Neural-network predictions for materials that may not exist (not simulated directly):

When UH2Al (space group Pnma) is calculated with ML-DFT-r2SCAN, the largest spin moment within a sphere is 2.0 μB.

We ran ML-DFT-r2SCAN on Ni4Ga3Sc8GdGe9 (space group Pmmm) and found that its largest spin moment within a sphere is 7.1 μB.

We ran ML-DFT-r2SCAN on SrVMnAs2 (space group I-4m2) and found that its largest spin moment within a sphere is 3.6 μB.

When Y2MnAl7AgPd2 (space group P3m1) is calculated with ML-DFT-r2SCAN, the largest spin moment within a sphere is 3.1 μB.